A fitted model's guesses (not calculations)

1. NbRbFr2Se4 (P-4m2): ML-r²SCAN+rVV10 effective mass of holes 1.71 m_0
2. WV4Ta2Ti3O20 (Cm): ML-HSE06 effective mass of holes 10.4 m_0